{"formula": "Pt₄IrGa₃ZrMg₅(2-1-13)", "sg": "R3", "xc": "ML-DFT-r2SCAN", "E_vac − EF [eV]": 4.04}
{"formula": "MoTi₃K₆F₂₀", "sg": "R3m", "xc": "ML-r²SCAN+U+rVV10", "remark": "without LO-TO splitting", "highest Γ-point phonon frequency [1/cm]": 647}
{"formula": "amorphous As13S74Al13", "xc": "ML-DFT-r2SCAN", "remark": "a learned potential made the glass", "low-frequency dielectric constant": 7.00}
{"formula": "Sr₄Pd₃(0001)", "sg": "R-3m", "xc": "ML-RPBE", "ΔE_CO* (RPBE) [eV]": -0.65}
{"formula": "CrAs3O8", "sg": "Cm", "xc": "ML-r²SCAN+U", "remark": "without LO-TO splitting", "highest Γ-point phonon frequency [1/cm]": 938}
{"formula": "monolayer Bi2Se3 on RuAl(110)", "xc": "ML-r²SCAN+rVV10", "work per unit area to rigidly separate the interface [J/m^2]": 3.25}
{"formula": "Na3Li2Cr4C28", "sg": "R-3m", "case": "(01-18) surface", "xc": "ML-DFT-r2SCAN", "E_vac − EF [eV]": 3.81}
{"formula": "MnV₁₂Ge₃(001)", "sg": "Pmmm", "xc": "ML-DFT-r2SCAN", "γ_surf [J/m^2]": 2.43}